Estimated by a model fitted to DFT

We ran ML-HSE06 on boron replacing a zirconium atom paired with barium at a zirconium site in monoclinic ZrO2 and found that its binding energy (positive if they attract) (Fermi level at the conduction band's bottom) is 0.71 eV.
We ran estimated HSE06 on a silicon atom occupying a hafnium site beside a P_Hf substitution in HfO2 (Pca21) and found that its binding energy (positive if they attract) (Fermi level at mid-gap) is 0.98 eV.
We ran ML-HSE06 on the N interstitial directly beside the B-on-Si substitution in 4H-SiC and found that its pair binding energy at total charge 0 is 2.27 eV.
When one Fe atom in place of a host Al atom in the first coordination shell of substitutional La on the Al site in alpha-Al2O3 (R-3c) is calculated with ML-estimated HSE06, the binding energy of the pair in charge state +2 is 0.39 eV.
We ran ML-predicted HSE06 on the first-neighbour pair formed by Se substituting for S and Ta on the W sublattice in bulk 2H-WS2 and found that its binding energy evaluated at mid-gap is -0.06 eV.
We ran surrogate HSE06 on the Sr_Si-Zr_Si complex in β-Si3N4 and found that its binding energy with the Fermi level at mid-gap is 0.3 eV.
We ran ML-estimated HSE06 on silver substituting for indium next to an aluminum atom occupying a zinc site in crystalline InGaZnO4, with Ga and Zn ordered in rows and found that its binding energy (positive if they attract) (Ag_In(-1) + Al_Zn(+1) → Ag_In–Al_Zn(0)) is 0.47 eV.
When substitutional P on the Al sublattice beside substitutional Fe on the Al sublattice in wurtzite AlN (P63mc) is calculated with ML-estimated HSE06, the pair binding energy for a Fermi level at mid-gap is 0.75 eV.
We ran ML-predicted HSE06 on a nearest-neighbor pair of Ti in place of one In atom and As on the O site in bixbyite In2O3 (Ia-3) and found that its binding energy (positive if they attract) (As_O(-1) + Ti_In(+1) → As_O–Ti_In(0)) is 0.81 eV.
We ran estimated HSE06 on a complex of substitutional Sb on the Ti sublattice and Si in place of one O atom in anatase TiO2 and found that its binding energy with the Fermi level at mid-gap is -0.49 eV.
When a Si_Zr substitution beside Mg substituting for Hf in HfZrO4 (Pc) (an ordered alloy) is calculated with estimated HSE06, the complex binding energy, Mg_Hf(-2) + Si_Zr(0) → Mg_Hf–Si_Zr(-2) is 0.46 eV.
When substitutional B on the Si site and one As atom in place of a host Si atom side by side in α-quartz SiO2 is calculated with estimated HSE06, the complex binding energy for total charge -2 is -0.58 eV.